Machine-learning estimates, not calculations

Crystal; Functional; Remark; Result
orthorhombic LaRh(010) deposited on cubic Ge(111); ML-predicted r2SCAN+rVV10; this method failed a lab check: work of separation; work of interfacial separation 2.13 J m-2
P-3m1 PdTe2(0001) on P63/mmc Ta2GaC(0001); ML-predicted r2SCAN+rVV10; -; work of interfacial separation 2.74 J m-2
tetragonal Mn2Au(001) deposited on tetragonal MnF2(101); ML-predicted r2SCAN+rVV10; this method failed a lab check: work of separation; work of interfacial separation 1.34 J m-2
FeB-structured TiB(210)/Pd(001) interface; ML-predicted r2SCAN+rVV10; this method has passed no lab check, and failed one on pairs that react; work of separation (WoS) 4.49 J m-2
hexagonal AlN(10-10) deposited on trigonal TiS2(0001); ML-predicted r2SCAN+rVV10; -; work of interfacial separation 0.79 J m-2
hexagonal V2AlC(0001) deposited on C15 YRh2(111); ML-predicted r2SCAN+rVV10; -; work of interfacial separation 3.52 J m-2
β-Ta2N(10-10) deposited on orthorhombic NiSi(001); ML-predicted r2SCAN+rVV10; -; work of interfacial separation 3.96 J m-2
cubic CoSi(110) deposited on cubic NbRuSb(110); ML-predicted r2SCAN+rVV10; this method failed a lab check: work of separation; work of interfacial separation 3.66 J m-2